The ML-estimated elastic constant C44 of ZnNi4P lies near 85 GPa.
The ML-estimated elastic constant c44 of Sc₂₂Ir₉ intermetallic is 28.8 GPa.
RT ML-estimated elastic stiffness c_44 of HfTeO: 13.6 GPa